Learned estimates of DFT results (not calculations):

ML-DFT-r2SCAN predicts that the (100) surface of Ga2Si3O9 [C2/c] has an ionization potential (IP) of 8.1 eV.
ML-r²SCAN+rVV10 gives a (001) slab of tetragonal Ta2Ga [I4/mmm, #139] a workfunction of 4.3 eV.
ML-r²SCAN+U gives CuRh2F11 [Iba2] a CBM effective mass of 11 mₑ.
ML-r²SCAN with HSE06 band edges gives FeB4/Si(100) (remark: this method failed a lab check) an electron barrier height of 0.5 eV.
ML-r²SCAN on a learned potential's paths gives V_Ag migration in orthorhombic Mg5Rh2Ag [Pbam, #55] (path: the easiest) an E_mig of 1.1 eV.
ML-r²SCAN with HSE06 band edges predicts that TaS2/CdTe(001) (remark: this method failed a lab check) has an electron barrier height of 0.7 eV.
ML-DFT-r2SCAN predicts that Si and Li on each other's sites in Li3Mg2Si5 [P4/mmm] (charge: 0) has a formation energy of a close antisite pair of 1.1 eV.
ML-r²SCAN+U predicts that tetragonal Ba4SbAsO [I4mm, #107] (evaluated at temperature T = 300 K) has a κ_lat without phonon-isotope scattering of 1.0 W/(m·K).